Surrogate-model predictions

vanadium disilicide (0001) with a cobalt(0001) overlayer by surrogate r2SCAN+rVV10 (remark: this method has passed no lab check, and failed one on pairs that react) -> W_sep 4.43 J/m²
yttrium hexaboride (111) with a cerium(001) overlayer by surrogate r2SCAN+rVV10 (remark: this method has passed no lab check, and failed one on pairs that react) -> W_sep 2.36 J/m²